Surrogate-model predictions

ML-HSE06 predicts that Li on Hf's site next to interstitial C in monoclinic HfO2 (space group P21/c) has a binding energy Eb (neutral defects, positive if bound) of 7.93 eV.